Rough figures, taken from calculations and perturbed at random

AsGa, Ga–vacancy complex (Ga_{As}–V_{As}) | approximate HSE06 hybrid DFT (remark: Ga_As–v_As can rearrange into a lower defect) | transition level ε(0/+) measured from the VBM 0.89 eV
monoclinic HfO2 in P21/c, Al–Zr complex (Al_{Hf}–Zr_{Hf}) | approximate HSE06 hybrid DFT (remark: the host may rearrange around Al_Hf–Zr_Hf(+1); the host may rearrange around Al_Hf(+1)) | E_bind (positive = bound) for Al_{Hf}[+] + Zr_{Hf}[0] ⇌ (Al_{Hf}–Zr_{Hf})[+] 0.05 eV